Formula & Space group & Case & Functional & Remark & Result \\
\hline
Cu$_2$MgSiSe$_2$S$_2$ & Fmm2 & N$_{\mathrm{S}}$ center, growth conditions giving the lowest defect formation energy & ML-r2SCAN with HSE06 band edges & further charges may be stable & formation energy with the Fermi level at midgap 2.0 eV \\
LuAlF6 & R-3 & Si on Al's site, in the growth that favours it most & ML-r2SCAN with HSE06 band edges & further charges may be stable & formation energy with the Fermi level at midgap -0.7 eV \\
Li$_4$Pt$_3$TiO$_8$ & C2/m & V$_{\mathrm{Pt}}$ center, growth conditions giving the lowest defect formation energy & ML-r2SCAN with HSE06 band edges & further charges may be stable & formation energy with the Fermi level at midgap -0.1 eV \\
SrSn(PO$_4$)$_2$ & C2/c & C$_{\mathrm{P}}$ center & an ML model of the study of a defect (r2SCAN, against HSE06's band edges) & further charges may be stable & defect formation energy at mid-gap under the most favorable growth conditions 1.9 eV \\
elemental silicon (Si) & Fd-3m & Co$_{\mathrm{i}}$ center, growth conditions giving the lowest defect formation energy & ML-r2SCAN with HSE06 band edges & further charges may be stable & formation energy with the Fermi level at midgap 2.5 eV \\
Ba$_2$RhPaO$_6$ & Fm-3m & H$_{\mathrm{i}}$ center, growth conditions giving the lowest defect formation energy & ML-r2SCAN with HSE06 band edges & further charges may be stable & formation energy with the Fermi level at midgap 1.6 eV \\
PbTiO3 & P4mm & Tl on Pb's site, in the growth that favours it most & ML-r2SCAN with HSE06 band edges & further charges may be stable & formation energy with the Fermi level at midgap 0.0 eV \\
Pb$_3$TiO$_5$ & P2$_1$ & H$_{\mathrm{i}}$ center & an ML model of the study of a defect (r2SCAN, against HSE06's band edges) & further charges may be stable & defect formation energy at mid-gap under the most favorable growth conditions 0.6 eV \\
CdBeTe$_2$ & P-4m2 & Te$_{\mathrm{Cd}}$ center, growth conditions giving the lowest defect formation energy & ML-r2SCAN+rVV10 with HSE06 band edges & further charges may be stable & formation energy with the Fermi level at midgap 1.4 eV \\
K$_3$LiHf$_2$S$_6$ & C2/m & V$_{\mathrm{Hf}}$ center, growth conditions giving the lowest defect formation energy & ML-r2SCAN+rVV10 with HSE06 band edges & further charges may be stable & formation energy with the Fermi level at midgap 2.4 eV \\
cobalt triphosphide skutterudite & - & O$_{\mathrm{P}}$ center, growth conditions giving the lowest defect formation energy & ML-r2SCAN with HSE06 band edges & further charges may be stable & formation energy with the Fermi level at midgap 2.2 eV \\
InSiTe3 & C2/m & Se on Te's site, in the growth that favours it most & ML-r2SCAN+rVV10 with HSE06 band edges & further charges may be stable & formation energy with the Fermi level at midgap 0.1 eV \\
Pb$_5$Ti$_5$O$_{14}$ & P1 & N$_{\mathrm{O}}$ center, growth conditions giving the lowest defect formation energy & ML-r2SCAN with HSE06 band edges & further charges may be stable & formation energy with the Fermi level at midgap 1.2 eV \\
MgSn$_2$O$_3$ & Pnma & Ce$_{\mathrm{Sn}}$ center, growth conditions giving the lowest defect formation energy & ML-r2SCAN with HSE06 band edges & further charges may be stable & formation energy with the Fermi level at midgap 2.1 eV \\
SrHfN$_2$ & R-3m & S$_{\mathrm{N}}$ center, growth conditions giving the lowest defect formation energy & ML-r2SCAN with HSE06 band edges & further charges may be stable & formation energy with the Fermi level at midgap 1.5 eV \\
Cu$_3$In$_2$GaSe$_6$ & C2 & Sn$_{\mathrm{Cu}}$ center & an ML model of the study of a defect (r2SCAN, against HSE06's band edges) & further charges may be stable & defect formation energy at mid-gap under the most favorable growth conditions 1.2 eV \\
BaSeS$_3$ & Pnma & K$_{\mathrm{Ba}}$ center, growth conditions giving the lowest defect formation energy & ML-r2SCAN+rVV10 with HSE06 band edges & further charges may be stable & formation energy with the Fermi level at midgap -0.1 eV \\
MgZnSn$_2$As$_4$ & I-4 & Sb$_{\mathrm{Sn}}$ center & an ML model of the study of a defect (r2SCAN+rVV10, against HSE06's band edges) & further charges may be stable & defect formation energy at mid-gap under the most favorable growth conditions 0.6 eV \\
Ba2MgBi2 & Cmc21 & interstitial H & an ML model of the study of a defect (r2SCAN+rVV10, against HSE06's band edges) & further charges may be stable & defect formation energy at mid-gap under the most favorable growth conditions 1.0 eV \\
Zn$_3$Zr$_2$O$_7$ & Cmc2$_1$ & Ru$_{\mathrm{i}}$ center & an ML model of the study of a defect (r2SCAN, against HSE06's band edges) & further charges may be stable & defect formation energy at mid-gap under the most favorable growth conditions 3.0 eV \\
ordered Cd$_{0.875}$Zn$_{0.125}$Te & F-43m & Li$_{\mathrm{Cd}}$ center, growth conditions giving the lowest defect formation energy & ML-r2SCAN+rVV10 with HSE06 band edges & further charges may be stable & formation energy with the Fermi level at midgap 0.1 eV \\
CdSnAsP & I2$_1$2$_1$2$_1$ & H$_{\mathrm{i}}$ center, growth conditions giving the lowest defect formation energy & ML-r2SCAN with HSE06 band edges & further charges may be stable & formation energy with the Fermi level at midgap 1.0 eV \\
SbSiTe4 & P-1 & nickel interstitial (Ni_i) & an ML model of the study of a defect (r2SCAN+rVV10, against HSE06's band edges) & further charges may be stable & defect formation energy at mid-gap under the most favorable growth conditions 1.0 eV \\
ordered Hg$_{0.5}$Mg$_{0.5}$S & P-4m2 & Hg$_{\mathrm{i}}$ center, growth conditions giving the lowest defect formation energy & ML-r2SCAN with HSE06 band edges & further charges may be stable & formation energy with the Fermi level at midgap 1.3 eV \\